Estimates from a network trained on simulations:

compound	space group	system	method	remark	result
Ba$_6$GeZn$_5$	#2	-	ML-r²SCAN	-	cohesion energy 2.2 eV/atom
N$_2$ZnZr	#62	calculated at 300 K	ML-r²SCAN	-	lattice contribution to the thermal diffusivity 2.3 mm²/s
CaNd$_2$O$_6$Ti	#14	-	ML-GW (G0W0 from r²SCAN)	4f levels left out	predicted E$_g$^dir (with SOC) 5.6 eV
Fe$_6$Ge$_4$Mo$_6$Sn$_6$Ti	#123	-	ML-r²SCAN	-	longitudinal wave speed c$_L$ 5.4 km s⁻¹
Ga$_3$Rh$_2$RuSc$_3$	#38	-	ML-r²SCAN	-	Debye temperature θ$_D$ 298 K
Au$_8$GaTi$_2$	#71	-	ML-r²SCAN	-	bare intraband plasma frequency ħω_p 3.5 eV
GaH$_8$NiRb$_4$	#63	-	ML-HSE	-	α$_e$ 25 Å³ per formula unit
Sr2La3In2Sn2As5	Fm-3m	-	ML-r²SCAN	-	crystal density 5.7 g/cm^3
Ni2Pd2Pt	Immm	-	ML-r²SCAN	-	12 component of the elastic stiffness tensor in Voigt notation 168 GPa
Ga$_3$LaMg$_8$	#156	-	ML-r²SCAN	-	bare intraband plasma frequency ħω_p 2.9 eV
O$_8$RaSi$_2$U	#63	-	ML-r²SCAN	-	Pugh's ductility index (B/G) 2.2
P6/mmm TaB2(0001) on Pbcn W2C(111)	-	-	ML-r²SCAN+rVV10	-	contact potential difference 0.6 eV